# Values estimated by a neural network

Q: What does ML-r²SCAN+rVV10 give for AlBH glass (atomic ratio Al:B:H = 46:11:43, ρ = 2.156 g/cm³) (remark: a learned potential made the glass)?
A: The formation energy is 0.02 eV atom⁻¹.

Q: What does ML-r²SCAN+rVV10 give for B18.2Zr7.4Ti6.3Al5.2O62.8 glass (remark: a learned potential made the glass)?
A: The formation energy is -2.99 eV atom⁻¹.

Q: What does ML-r2SCAN give for NiSiB glass (atomic ratio Ni:Si:B = 35:48:17) (remark: a learned potential made the glass)?
A: The formation energy is -0.04 eV atom⁻¹.

Q: What does ML-r²SCAN+rVV10 give for Ta18.8Ge5.9Nb4.7O70.6 glass (remark: a learned potential made the glass)?
A: The formation energy is -2.76 eV atom⁻¹.